Estimated by a model fitted to DFT

3C-SiC, In occupying one C site immediately neighbouring the Pt-on-Si substitution by estimated HSE06 → pair binding energy for a Fermi level at mid-gap 1.77 eV
monoclinic HfO2, Sc-on-Hf substitution as a nearest neighbour of the Mo_Hf substitutional defect by surrogate HSE06 → binding energy (positive if they attract) (Fermi level at the host's own trapped hole's level) -0.03 eV
α-Al2O3, Li on Al's site next to interstitial Mn by ML-predicted HSE06 → binding energy (positive if they attract) (between neutral defects) 8.87 eV
wurtzite GaN, Zn on the Ga sublattice next to the Cu interstitial by ML-predicted HSE06 → binding energy, neutral complex from neutral partners 3.79 eV